Ta12BeBi12PdO36 (space group Immm) by ML-r²SCAN => energy of formation -2.2 eV per atom